- Ga<sub>2</sub>In<sub>3</sub>Al<sub>3</sub>S<sub>12</sub> (space group P2): ML-evGW0 predicted bandgap energy 3.68 eV
- Lu<sub>2</sub>SeS<sub>2</sub> (space group Fddd): ML-HSE predicted bandgap energy 2.37 eV
- BaTi(YO3)2 (space group R-3c): ML-HSE predicted bandgap energy 4.76 eV
- SnTiY<sub>2</sub>Te<sub>7</sub> (space group P-4m2): ML-HSE predicted bandgap energy 0.00 eV
- Ca<sub>4</sub>Cu<sub>3</sub>Ag<sub>3</sub>Sb<sub>6</sub>Au (space group C2/c): ML-HSEsol predicted bandgap energy 0.00 eV
- In<sub>2</sub>ZnGeAs<sub>4</sub> (space group I-42m): ML-DD-r2SCANH with spin-orbit coupling predicted bandgap energy 0.56 eV
- U<sub>3</sub>SrRb<sub>4</sub>O<sub>12</sub> (space group Im-3m): ML-HSE predicted bandgap energy 3.92 eV
- WZr<sub>2</sub>O<sub>7</sub> (space group C2/m): ML-HSE predicted bandgap energy 3.59 eV
- SnRbSb (space group R3m): ML-HSE predicted bandgap energy 0.79 eV
- Nb<sub>3</sub>P<sub>4</sub> (space group R-3m): ML-HSE predicted bandgap energy 0.00 eV
- NbCa<sub>7</sub>Sb<sub>24</sub>O<sub>48</sub> (space group P-6m2): ML-HSE predicted bandgap energy 1.32 eV
- AgSc<sub>2</sub>LiSe<sub>4</sub> (space group Cmm2): ML-DD-r2SCANH with spin-orbit coupling predicted bandgap energy 1.76 eV
- PuKCsF<sub>6</sub> (space group P-31c): ML-HSE predicted bandgap energy 3.96 eV
- CuSm2O4 (space group I4/mmm): ML-HSE (remark: 4f levels left out) predicted bandgap energy 2.41 eV
- Bi<sub>2</sub>BaBe<sub>2</sub> (space group R-3m): ML-HSE06+D3 predicted bandgap energy 0.23 eV
- Sb<sub>2</sub>S<sub>3</sub>O<sub>12</sub> (space group P222<sub>1</sub>): ML-HSE predicted bandgap energy 5.77 eV
- MnCu<sub>2</sub>S<sub>3</sub> (space group C2/m): ML-HSE predicted bandgap energy 0.00 eV
- HoOsSnH (space group P4/nmm): ML-HSE (remark: 4f levels left out) predicted bandgap energy 0.00 eV
- Rb<sub>4</sub>V<sub>2</sub>CH<sub>2</sub>OF<sub>15</sub> (space group P1): ML-QSGW predicted bandgap energy 7.39 eV
- In<sub>3</sub>TbO<sub>6</sub> (space group Ia-3): ML-HSE (remark: 4f levels left out) predicted bandgap energy 3.21 eV
- Tl2SrO4 (space group Pnma): ML-HSE predicted bandgap energy 1.35 eV
- Cd<sub>2</sub>Se<sub>3</sub>Te (space group P2<sub>1</sub>): ML-HSE predicted bandgap energy 1.31 eV
- Nb3SeCl6Br (space group P3m1): ML-HSE predicted bandgap energy 1.60 eV
- CdBeBaH<sub>6</sub> (space group I4<sub>1</sub>/a): ML-HSE predicted bandgap energy 3.87 eV
- Ge<sub>4</sub>S<sub>5</sub> (space group Cmcm): ML-HSE predicted bandgap energy 1.26 eV
- C<sub>7</sub>H<sub>8</sub>BBrO<sub>3</sub> (space group P-1): ML-HSE predicted bandgap energy 4.29 eV
- CrNi<sub>3</sub>Se<sub>4</sub> (space group P-43m): ML-HSE predicted bandgap energy 0.00 eV
- Ge<sub>6</sub>H<sub>6</sub>CuBrN<sub>2</sub>O (space group P2<sub>1</sub>/c): ML-HSE predicted bandgap energy 2.10 eV
- C<sub>15</sub>H<sub>9</sub>NO<sub>2</sub> (space group P-1): ML-G0W0 with spin-orbit coupling predicted bandgap energy 3.67 eV
- ZnMgSi<sub>2</sub>O<sub>6</sub> (space group C2/c): ML-PBE0 predicted bandgap energy 6.88 eV
- MgLiCsH<sub>4</sub> (space group P4/nmm): ML-HSE predicted bandgap energy 3.90 eV
- MoAlLaO<sub>6</sub> (space group P1): ML-DD-r2SCANH with spin-orbit coupling predicted bandgap energy 5.08 eV